Surrogate-model predictions

We ran surrogate HSE06 on Si-site Pd adjacent to a Cl interstitial defect in zinc-blende SiC and found that its binding energy (positive if they attract) (Pd_Si(-1) + Cl_i(+1) → Pd_Si–Cl_i(0)) is 1.44 eV.
We ran ML-HSE06 on Al-site Ga adjacent to Al-site Sb in θ-Al2O3 [No. 12] and found that its binding energy (positive if they attract) (Ga_Al(0) + Sb_Al(+2) → Ga_Al–Sb_Al(+2)) is -0.02 eV.
When Ga-site Ge adjacent to a Cu interstitial defect in hexagonal GaN is calculated with surrogate HSE06, the binding energy (positive if they attract) (Fermi level at mid-gap) is -0.41 eV.
When Re on Si's site next to Zr on Si's site in alpha-quartz SiO2 [P3221] is calculated with ML-predicted HSE06, the binding energy (positive if they attract) (Re_Si(-1) + Zr_Si(0) → Re_Si–Zr_Si(-1)) is 0.73 eV.